Estimates, from a fitted model

ML-estimated band gap E_g [electron-volts]:
Na0.08Li1.92TiO3 (sodium lithium titanium oxide), 3.80
Na0.5Si0.2Ge0.8Pb1.75S4, 2.11
Ba3GeBr2, 0.99
Cd3Te2WO10, 3.78
CsSnAsSe5, 1.60
VAg2I2.82Nb0.18O11, 2.35
Rb2DyCu3Te4 (rubidium dysprosium copper telluride), 1.24
RbCu3InSe4 (rubidium copper indium selenide), 1.30